Surrogate-model predictions

Hf0.5Zr0.5O2 in hafnia's polar orthorhombic form, with Hf and Zr in alternate (001) planes, first-neighbour pair formed by an extra O atom between lattice sites and the Hf monovacancy by estimated HSE06 (remark: shallow levels aren't counted) -> transition level above valence band (0/-1) 1.83 eV
c-In2O3, 1NN complex of C substituting for O with the Ca-on-In substitution by estimated HSE06 -> binding energy (positive if they attract) (C_O(+4) + Ca_In(-1) → C_O–Ca_In(+3)) 1.85 eV